Values estimated by a neural network for possibly hypothetical materials

| compound | symmetry | system | theory | remark | result |
|---|---|---|---|---|---|
| SiS2 | I-42d | (110) surface | ML-r2SCAN+rVV10 | - | ionization potential (IP) 6.86 eV |
| orthorhombic Sc$_3$Sb$_2$Ir(001) | Immm | - | ML-DFT (r2SCAN) | - | vacuum work function 3.78 eV |
| B2Cu2O6Zn | P2_1/c | - | ML-DFT (r2SCAN) | - | hole mass 6.0 mₑ |
| Cd2GeP4 | P2/m | at 300 K | ML-DFT (r2SCAN) | - | monoisotopic lattice thermal conductivity 4.0 W/(m K) |
| monoclinic Ag$_2$CuPtO$_4$ | P2/m | - | ML-hybrid DFT (HSE06) | - | estimated band gap 1.74 eV |
| Y-terminated YB$_2$(11$\bar{2}$1)/Ag(001) interface | - | - | ML-r2SCAN+rVV10 | this method failed a lab check | ideal work of separation 1.94 J/m2 |
| Ba7Ti(BO3)6 | R-3 | - | ML-DFT (r2SCAN) | - | CBM effective mass 21.0 mₑ |
| rhombohedral LiPtC$_8$F$_7$ | R$\bar{3}$ | - | ML-DFT (r2SCAN) | - | ΔH$_f$ -0.95 eV atom⁻¹ |
| cubic Cs$_2$LiTlH$_6$ | Fm$\bar{3}$m | - | ML-hybrid DFT (HSE06) | - | electronic part of the relative permittivity (ε$_{el}$) 3.94 |
| orthorhombic FeGe (iron monogermanide) | Immm | (031)-oriented surface | ML-DFT (r2SCAN) | - | r²SCAN adsorption energy of H$_2$O -0.47 eV |
| rhombohedral Bi$_2$Te$_2$S | R$\bar{3}$m | substitutional Th on the Bi site, under the most favorable growth conditions for the defect | ML-r2SCAN+rVV10 with HSE06 band edges | further charges may be stable | energy of defect formation with the Fermi level at the gap centre 0.39 eV |
| monoclinic Sr$_2$La$_3$Ge$_{16}$B$_2$ | P2$_1$/m | - | ML-DFT (r2SCAN) | - | bulk modulus 66 GPa |
| hexagonal BaTm$_2$O$_4$ | P$\bar{6}$ | - | ML-r2SCAN+U+rVV10, with HSE06's ε∞ | - | static dielectric constant ε$_0$ 17.3 |
| Sr2CeZn6In3Au6 | P-3m1 | - | ML-r2SCAN, quasi-harmonic to first order | - | r²SCAN orientation-averaged coefficient of linear thermal expansion at 300 K 17.0 10⁻⁶/K |
| monoclinic NaNiN$_3$O$_9$ | P2$_1$/c | - | ML-r2SCAN+U | - | CBM effective mass 12.2 mₑ |
| tetragonal LaRh$_3$Bi$_2$ | P4mm | - | ML-DFT (r2SCAN) | - | estimated band gap 0.00 eV |